# Neural-network predictions for materials that may not exist

interface of β-Al1.25In0.5Ga0.25O3 with β-(Al0.375Ga0.625)2O3 (substrate: β-Al0.5Ga1.5O3(010))
functional: an ML model of a dielectric-dependent hybrid with spin–orbit coupling
remark: this method failed a lab check
valence-band edge of β-Al1.25In0.5Ga0.25O3 above that of β-Al0.75Ga1.25O3: -0.1 eV

Cd4O7F (P1)
functional: ML-r²SCAN+U
E_f: -0.9 eV atom⁻¹

YRh5 on 6H-SiC(000-1)
functional: ML-r²SCAN with HSE06 band edges
remark: this method failed a lab check
barrier height ΦBn: 0.9 eV

Eu3Ho4GaP4O4 (P-1)
functional: ML-r²SCAN+rVV10, averaged at 300 K
mean hole effective mass mh*: 9 m_0

LaY2Au3 (Imm2, No. 44)
functional: ML-r²SCAN
free-carrier plasma frequency: 3.6 eV

Rb8Ta3Sb3O19 (P-1, No. 2), rubidium vacancy defect (Vac_Rb)
functional: ML-r²SCAN with HSE06 band edges
remark: further charges may be stable
charge-state transition level (+/0) referenced to the VBM: 0.6 eV

Ti2VCuAsO10 (P1, No. 1)
functional: ML-r²SCANh
predicted Eg: 2.6 eV

maricite-type AgMgVO4, strontium substitutional on silver (Sr_Ag)
functional: ML-r²SCAN with HSE06 band edges
remark: further charges may be stable
charge-state transition level (+/0) referenced to the VBM: 2.8 eV

Mg4Au5Na(101) surface (P4/mmm, No. 123)
functional: ML-r²SCAN
work function: 3.7 eV

LuCuHfS4 (P4122, No. 91)
functional: ML-r²SCAN and r²SCAN+rVV10
ε∞: 8

Sb(0001) on a CaTiO3(100) substrate
functional: ML-r²SCAN+rVV10 with HSE06 band edges
barrier height ΦBn: 0.7 eV

ClC7Te(01-15) surface (R-3, No. 148)
functional: ML-r²SCAN+rVV10
γ_surf: 0.8 J m⁻²

interface of InGaAs (In fraction 0.0625) with SiGe (Ge fraction 0.75) (substrate: Ge(110))
functional: ML-HSE06 with spin–orbit coupling
remark: this method failed a lab check
valence-band edge of In0.0625Ga0.9375As above that of Si0.25Ge0.75: -0.4 eV

P63mc PbI2(0001) [4H polytype] on Fm-3m CaSe(100)
functional: ML-r²SCAN+rVV10 with HSE06 band edges
valence-band edge of PbI2 above that of CaSe: -1.5 eV

At8C6SN6OF2 (P-1, No. 2)
functional: ML-r²SCAN+rVV10
electron effective mass m*: 1.7 m_0

Au4Ga2Bi3(10-1) surface (C2/m, No. 12)
functional: ML-r²SCAN+rVV10
work function: 4.3 eV

Nb3SLi (Cmcm, No. 63)
functional: ML-r²SCAN
free-carrier plasma frequency: 3.4 eV

MgMnSiO4 (Pnma), (100) surface
functional: ML-r²SCAN+U
γ_surf: 1.1 J m⁻²

HfThO4(120) surface (Pca21, No. 29)
functional: ML-r²SCAN
γ_surf: 1.3 J m⁻²

cubic GeTe(100)/orthorhombic La3TaO7(001) interface
functional: ML-r²SCAN+rVV10 with HSE06 band edges
valence-band edge of GeTe above that of La3TaO7: 3.3 eV

gallium-antimony glass (22 at.% Ga and 78 at.% Sb)
functional: ML-r²SCAN+D3
remark: a learned potential made the glass
energy of formation: -0.1 eV atom⁻¹

Rb4AmI6 (R-3c, No. 167)
functional: ML-r²SCAN+rVV10
electron effective mass m*: 0.5 m_0

interface of AlAs with AlPSb (Sb fraction 0.375) (substrate: InP(001))
functional: ML-HSE06 with spin–orbit coupling
remark: this method failed a lab check
valence-band edge of AlAs above that of AlP0.625Sb0.375: -0.3 eV

tetragonal CaHI(001)/orthorhombic SiSe2(110) interface
functional: ML-r²SCAN+rVV10 with HSE06 band edges
valence-band edge of CaHI above that of SiSe2: -0.3 eV

Ibam SiS2(010) on F-43m BN(110)
functional: ML-r²SCAN+rVV10 with HSE06 band edges
valence-band edge of SiS2 above that of BN: 0.9 eV

V3Pd7 (Amm2, No. 38)
functional: ML-r²SCAN
E_f: -0.3 eV atom⁻¹

SrPd4Si2 (Cmmm)
functional: ML-r²SCAN
G: 46 GPa

SrAg2In (P63/mmc, No. 194)
functional: ML-PBEsol
E_f: -0.3 eV atom⁻¹

amorphous Al31Sr30Ta26Si13 oxide
functional: ML-HSE06
remark: a learned potential made the glass
predicted Eg including tail states: 5.2 eV

film of rhombohedral SrSn2As2(0001) on orthorhombic Sc2S3(111)
functional: ML-r²SCAN+rVV10 with HSE06 band edges
remark: this method failed a lab check
barrier height ΦBn: 0.2 eV

NdDyIn8Pd2 (Cmcm, No. 63)
functional: ML-r²SCAN+rVV10
E_f: -0.6 eV atom⁻¹

ZrCoFe(121) surface (Imma, No. 74)
functional: ML-r²SCAN
γ_surf: 2.4 J m⁻²